Rough figures, taken from calculations and perturbed at random

monoclinic HfO2 (space group P21/c), first-neighbour pair formed by the Si_Hf substitutional defect and substitutional Ti on the Hf site by approximate HSE06 (remark: the host may rearrange around Si_Hf–Ti_Hf(+2)) -> +2/+1 charge-state transition energy above the VBM 0.57 eV